Values estimated by a neural network for known or invented materials (not calculations):

[ML-r²SCAN+rVV10] amorphous Hf–Zr–O–N (25.9 at.% Hf, 8.6 at.% Zr, 58.3 at.% O and 7.2 at.% N) (remark: a learned potential made the glass): average number of nearest neighbors per cation = 6.35
[ML-DFT (r2SCAN)] CaInGaNiPd (No. 1): imaginary part of the dielectric constant due to interband transitions at 5 eV = 5.36